Properties predicted by machine learning for real and hypothetical materials.

Task: estimate the ML model of a dielectric-dependent hybrid + SOC result for the AgSbO3/Pb0.5Sr0.5HfO3 interface, pseudomorphic on Y0.5Bi0.5ScO3(001) (remark: this method failed a lab check).
Answer: barrier height for holes going from AgSbO3 to Sr0.5Pb0.5HfO3 -0.3 eV

Q: What does an ML model of a dielectric-dependent hybrid + SOC give for the CaSnO3/PbSnO3 interface, pseudomorphic on KTa0.25Nb0.75O3(001) (remark: this method failed a lab check)?
A: The barrier height for holes going from CaSnO3 to PbSnO3 is -1.3 eV.

Task: estimate the ML model of a dielectric-dependent hybrid + SOC result for the Sr0.5Ba0.5TiO3/LaScO3 interface, pseudomorphic on AgNbO3(001) (remark: this method failed a lab check).
Answer: barrier height for holes going from Ba0.5Sr0.5TiO3 to LaScO3 0.2 eV

Q: What does an ML model of a dielectric-dependent hybrid + SOC give for the KSb0.5Ta0.5O3/LaIn0.5Sc0.5O3 interface, pseudomorphic on BaSnO3(001) (remark: this method failed a lab check)?
A: The barrier height for holes going from KTa0.5Sb0.5O3 to LaSc0.5In0.5O3 is -0.2 eV.

Q: What does an ML model of a dielectric-dependent hybrid + SOC give for the AgNbO3/AgTaO3 interface, pseudomorphic on NaNbO3(001) (remark: this method failed a lab check)?
A: The barrier height for holes going from AgNbO3 to AgTaO3 is 0.3 eV.

Q: What does an ML model of a dielectric-dependent hybrid + SOC give for the PbTiO3/PbGe0.75Zr0.25O3 interface, pseudomorphic on CaZrO3(001) (remark: this method failed a lab check)?
A: The barrier height for holes going from PbTiO3 to PbZr0.25Ge0.75O3 is 0.3 eV.

Q: What does an ML model of a dielectric-dependent hybrid + SOC give for the AgNbO3/PbTiO3 interface, pseudomorphic on Ba0.5Pb0.5TiO3(001) (remark: this method failed a lab check)?
A: The barrier height for holes going from AgNbO3 to PbTiO3 is -0.3 eV.

Task: estimate the ML model of a dielectric-dependent hybrid + SOC result for PbZr0.25Ti0.75O3/LaScO3 on LaInO3(001) (remark: this method failed a lab check).
Answer: barrier height for holes going from PbZr0.25Ti0.75O3 to LaScO3 0.9 eV

Q: What does an ML model of a dielectric-dependent hybrid + SOC give for β-Al0.5In0.25Ga1.25O3/β-Al0.5Ga1.5O3 on β-In0.5Ga1.5O3(010) (remark: this method failed a lab check)?
A: The barrier height for holes going from β-Al0.5In0.25Ga1.25O3 to β-Al0.5Ga1.5O3 is 0.0 eV.

Task: estimate the ML model of a dielectric-dependent hybrid + SOC result for β-Ga2O3/β-In0.5Ga1.5O3 on β-AlIn0.25Ga0.75O3(010) (remark: this method failed a lab check).
Answer: barrier height for holes going from β-Ga2O3 to β-In0.5Ga1.5O3 -0.1 eV

Task: estimate the ML model of a dielectric-dependent hybrid + SOC result for the β-Ga0.5Al1.5O3/β-Al0.25In0.25Ga1.5O3 interface, pseudomorphic on β-Al1.25In0.25Ga0.5O3(010) (remark: this method failed a lab check).
Answer: barrier height for holes going from β-Al1.5Ga0.5O3 to β-Al0.25In0.25Ga1.5O3 -0.2 eV

Task: estimate the ML model of a dielectric-dependent hybrid + SOC result for the KTaO3/LaSc0.75Al0.25O3 interface, pseudomorphic on AgSbO3(001) (remark: this method failed a lab check).
Answer: barrier height for holes going from KTaO3 to LaAl0.25Sc0.75O3 -0.3 eV

Q: What does an ML model of a dielectric-dependent hybrid + SOC give for the KNbO3/BiLuO3 interface, pseudomorphic on PbSnO3(001) (remark: this method failed a lab check)?
A: The barrier height for holes going from KNbO3 to BiLuO3 is -0.7 eV.

Q: What does an ML model of a dielectric-dependent hybrid + SOC give for the SrTi0.25Hf0.75O3/BaZrO3 interface, pseudomorphic on SmScO3(001) (remark: this method failed a lab check)?
A: The barrier height for holes going from SrHf0.75Ti0.25O3 to BaZrO3 is 0.1 eV.

Q: What does an ML model of a dielectric-dependent hybrid + SOC give for the SrTi0.75Sn0.25O3/Pb0.5Ba0.5SnO3 interface, pseudomorphic on LaGaO3(001) (remark: this method failed a lab check)?
A: The barrier height for holes going from SrSn0.25Ti0.75O3 to Ba0.5Pb0.5SnO3 is -0.3 eV.

Task: estimate the ML model of a dielectric-dependent hybrid + SOC result for the β-Ga1.5Al0.5O3/β-Al1.25In0.25Ga0.5O3 interface, pseudomorphic on β-In0.25Ga1.75O3(010) (remark: this method failed a lab check).
Answer: barrier height for holes going from β-Al0.5Ga1.5O3 to β-Al1.25In0.25Ga0.5O3 0.2 eV

Q: What does an ML model of a dielectric-dependent hybrid + SOC give for the PbHfO3/LaSc0.75Al0.25O3 interface, pseudomorphic on LaInO3(001) (remark: this method failed a lab check)?
A: The barrier height for holes going from PbHfO3 to LaAl0.25Sc0.75O3 is 0.7 eV.

Task: estimate the ML model of a dielectric-dependent hybrid + SOC result for the LaScO3/KTaO3 interface, pseudomorphic on PbTiO3(001) (remark: this method failed a lab check).
Answer: barrier height for holes going from LaScO3 to KTaO3 0.2 eV

Task: estimate the ML model of a dielectric-dependent hybrid + SOC result for the BaTi0.25Hf0.75O3/PbSn0.75Hf0.25O3 interface, pseudomorphic on BaZr0.75Sn0.25O3(001) (remark: this method failed a lab check).
Answer: barrier height for holes going from BaHf0.75Ti0.25O3 to PbHf0.25Sn0.75O3 -0.5 eV

Q: What does an ML model of a dielectric-dependent hybrid + SOC give for the β-In0.5Al0.5GaO3/β-Al0.5In0.25Ga1.25O3 interface, pseudomorphic on β-Al0.25In0.5Ga1.25O3(010) (remark: this method failed a lab check)?
A: The barrier height for holes going from β-Al0.5In0.5GaO3 to β-Al0.5In0.25Ga1.25O3 is 0.1 eV.

Task: estimate the ML model of a dielectric-dependent hybrid + SOC result for the Sr0.5Pb0.5Zr0.75Sn0.25O3/PbTi0.5Sn0.5O3 interface, pseudomorphic on PbSnO3(001) (remark: this method failed a lab check).
Answer: barrier height for holes going from Sr0.5Pb0.5Zr0.75Sn0.25O3 to PbSn0.5Ti0.5O3 0.0 eV

Task: estimate the ML model of a dielectric-dependent hybrid + SOC result for PbZrO3/KTaO3 on La0.5Bi0.5In0.5Y0.5O3(001) (remark: this method failed a lab check).
Answer: barrier height for holes going from PbZrO3 to KTaO3 0.7 eV

Task: estimate the ML model of a dielectric-dependent hybrid + SOC result for PbSnO3/NaSbO3 on KTa0.25Nb0.75O3(001) (remark: this method failed a lab check).
Answer: barrier height for holes going from PbSnO3 to NaSbO3 1.1 eV

Task: estimate the ML model of a dielectric-dependent hybrid + SOC result for the CaZrO3/AgSbO3 interface, pseudomorphic on SrTiO3(001) (remark: this method failed a lab check).
Answer: barrier height for holes going from CaZrO3 to AgSbO3 -1.0 eV

Q: What does an ML model of a dielectric-dependent hybrid + SOC give for the NaSb0.75Ta0.25O3/BaTiO3 interface, pseudomorphic on Sr0.5Pb0.5Hf0.25Sn0.75O3(001) (remark: this method failed a lab check)?
A: The barrier height for holes going from NaTa0.25Sb0.75O3 to BaTiO3 is -0.7 eV.

Q: What does an ML model of a dielectric-dependent hybrid + SOC give for the β-Ga1.25Al0.75O3/β-Ga0.5Al1.5O3 interface, pseudomorphic on β-Al0.5Ga1.5O3(001) (remark: this method failed a lab check)?
A: The barrier height for holes going from β-Al0.75Ga1.25O3 to β-Al1.5Ga0.5O3 is 0.2 eV.

Q: What does an ML model of a dielectric-dependent hybrid + SOC give for the Ca0.5Sr0.5SnO3/AgNbO3 interface, pseudomorphic on KNbO3(001) (remark: this method failed a lab check)?
A: The barrier height for holes going from Sr0.5Ca0.5SnO3 to AgNbO3 is -1.5 eV.

Q: What does an ML model of a dielectric-dependent hybrid + SOC give for the β-Al0.75In0.5Ga0.75O3/β-AlGa0.75In0.25O3 interface, pseudomorphic on β-AlGaO3(010) (remark: this method failed a lab check)?
A: The barrier height for holes going from β-Al0.75In0.5Ga0.75O3 to β-AlIn0.25Ga0.75O3 is 0.2 eV.

Q: What does an ML model of a dielectric-dependent hybrid + SOC give for the Ag0.5K0.5NbO3/K0.5Na0.5Ta0.25Nb0.75O3 interface, pseudomorphic on SrTiO3(001) (remark: this method failed a lab check)?
A: The barrier height for holes going from K0.5Ag0.5NbO3 to K0.5Na0.5Ta0.25Nb0.75O3 is 0.6 eV.

Task: estimate the ML model of a dielectric-dependent hybrid + SOC result for β-Al0.75Ga1.25O3/β-Al1.25In0.5Ga0.25O3 on β-In0.5Ga1.5O3(001) (remark: this method failed a lab check).
Answer: barrier height for holes going from β-Al0.75Ga1.25O3 to β-Al1.25In0.5Ga0.25O3 0.2 eV

Task: estimate the ML model of a dielectric-dependent hybrid + SOC result for the β-Al0.5In0.25Ga1.25O3/β-In0.5Al1.5O3 interface, pseudomorphic on β-Al0.25Ga1.75O3(010) (remark: this method failed a lab check).
Answer: barrier height for holes going from β-Al0.5In0.25Ga1.25O3 to β-Al1.5In0.5O3 0.3 eV

Task: estimate the ML model of a dielectric-dependent hybrid + SOC result for the CaZrO3/K0.5Na0.5Ta0.25Nb0.75O3 interface, pseudomorphic on AgNbO3(001) (remark: this method failed a lab check).
Answer: barrier height for holes going from CaZrO3 to K0.5Na0.5Ta0.25Nb0.75O3 -0.3 eV